Neural-network predictions for materials that may not exist

At the ML-r2SCAN+U level, YAuOSe (Cmme) shows a mh of 0.42 mₑ.